ML estimates for known or invented materials (not simulated directly)

At the ML-r²SCAN with HSE06 band edges level, a Ti2N/CdTe(001) stack (remark: this method failed a lab check) shows a φ_Bn of 0.35 eV.